Estimated by a model fitted to DFT

crystal; space group; system; method; remark; result
beta-Si3N4; -; first-neighbour pair formed by substitutional B on the Si site and Sc on the Si sublattice; estimated HSE06; -; binding energy when E_F lies at the valence band's top 1.11 eV
α-Al2O3; -; scandium at an aluminum site paired with substitutional titanium on the aluminum sublattice; estimated HSE06; shallow levels aren't counted; CBM-referenced depth of ε(0/-1) 2.1 eV
monoclinic ZrO2; P21/c; 1NN complex of one Cl atom in an interstitial position with one Sc atom in place of a host Zr atom; surrogate HSE06; shallow levels aren't counted; 0/-1 ionization level above the VBM 2.68 eV
monoclinic HfO2; -; Mo_Hf-Nb_Hf complex; surrogate HSE06; shallow levels aren't counted; (0/-1) level measured from the valence band maximum 4.45 eV
AlN; -; diffusing Ti interstitials carrying total charge 0, wurtzite; ML-HSE06; -; migration barrier 2.1 eV
zinc-blende InP; F-43m; Mn interstitial with the Ag-on-In substitution as its nearest neighbour; estimated HSE06; shallow levels aren't counted; energy of the 0/-1 transition above the valence band top 1 eV
silicon; -; interstitial Li and a single H interstitial side by side; ML-HSE06; -; binding energy of the neutral pair 1.59 eV
zinc-blende GaAs; F-43m; Ag_Ga-Cu_i pair; estimated HSE06; -; equilibrium binding energy at the conduction band's bottom 0.89 eV
wurtzite GaN; -; P_Ga-Y_Ga complex; ML-HSE06; shallow levels aren't counted; energy of the +2/0 transition above the valence band top 2.89 eV
2H-WSe2; P63/mmc; Cd_W-Sc_W pair; ML-HSE06; -; binding energy (positive if they attract) (Fermi level at the valence band's top) 1.03 eV
4H-SiC; P63mc; extra, interstitial Cr atom paired with an extra, interstitial Na atom; estimated HSE06; -; binding energy (positive if they attract) (Cr_i(+1) + Na_i(+1) → Cr_i–Na_i(+2)) -0.12 eV
InGaZnO4; P2/m; Mg in place of one In atom next to a P_In substitution, an ordered alloy; ML-HSE06; -; defect-pair binding energy for Mg_In(-1) + P_In(+2) → Mg_In–P_In(+1) 0.83 eV
α-quartz SiO2; -; Ba at a site normally held by Si in the first coordination shell of substitutional C on the O site; ML-predicted HSE06; -; complex binding energy with E_F at the valence band's top 5.74 eV
wurtzite ZnO; -; Cu substituting for Zn immediately neighbouring a single Ta atom replacing Zn; estimated HSE06; -; binding energy (positive if they attract) (Cu_Zn(0) + Ta_Zn(+1) → Cu_Zn–Ta_Zn(+1)) 0.61 eV
C; Fd-3m; vacancy-mediated As diffusion, diamond-cubic, on C's site, paired with a vacancy of C, charge 0; estimated r2SCAN; -; migration barrier 8.02 eV
quartz-type GeO2; -; Mg substituting for Ge and a single Cu interstitial side by side; ML-predicted HSE06; shallow levels aren't counted; +1/0 charge-state transition energy above the VBM 1.84 eV
zinc-blende GaP; -; P vacancy and a single Ga atom replacing P on neighbouring sites; ML-estimated HSE06; -; binding energy of the complex formed via Ga_P(+1) + v_P(+1) → Ga_P–v_P(+2) 0.49 eV
tetragonal SrTiO3; -; first-neighbour pair formed by the Ni_Sr substitutional defect and Fe occupying one Ti site; surrogate HSE06; shallow levels aren't counted; transition level below conduction band (+1/0) 2.51 eV
zinc-blende SiGe; -; Bi on Ge's site next to F on Si's site, an ordered alloy; estimated HSE06; -; energy gain upon Bi_Ge(+1) + F_Si(0) → Bi_Ge–F_Si(+1) 1.13 eV
rock-salt MgO; -; substitutional Y on the Mg site paired with the La_Mg substitutional defect at nearest-neighbour distance; surrogate HSE06; shallow levels aren't counted; transition level above valence band (+1/0) 6.14 eV
β-Ga2O3; -; Mn at a site normally held by Ga in the first coordination shell of Cu substituting for Ga; surrogate HSE06; shallow levels aren't counted; 0/-1 thermodynamic level (from VBM) 2.07 eV
litharge-type SnO; -; Hf(i)(0); surrogate r2SCAN; -; hopping barrier for long-range diffusion 1.27 eV
2H-WS2; P63/mmc; N on S's site next to Se on S's site; estimated HSE06; -; charge-neutral pair binding energy -0.02 eV
rutile SnO2; P42/mnm; Zn on Sn's site next to interstitial vanadium (V, which isn't a vacancy); ML-hybrid DFT (HSE06); shallow levels aren't counted; transition level above valence band (+2/+1) 0.25 eV